Please note that all values here are machine-learned estimates of the indicated method's results, not actual calculations or measurements. Some random noise has been added.

In ML-predicted HSE06, the pairing energy (isolated neutral defects minus neutral pair, positive if bound) associated with the nearest-neighbour pair of a single B atom replacing Si and the Cl_O substitutional defect in hafnon, HfSiO4 is 7.3 eV.
[ML-predicted HSE06] The binding energy for Zn at a site normally held by Ti and P on the O sublattice side by side in anatase TiO2 (remark: all defects neutral) is about 2.6 eV.
We report the ML-predicted HSE06 binding energy (separated minus paired, all defects neutral) for the Mg-on-La substitution adjacent to Ru at a site normally held by La in hexagonal La2O3 as 0.8 eV.
The ML-predicted HSE06 number for the pair binding energy (energy of the isolated neutral defects minus that of the neutral pair) of a pair of adjacent defects in monolayer WSe2 comprising Au at a site normally held by W and one W atom adsorbed on the sheet is about 4.3 eV.
For an extra Al atom between lattice sites and Na at a site normally held by Al in adjacent positions in the α-Al2O3 lattice, the ML-predicted HSE06 neutral complex binding energy is 9.0 eV.
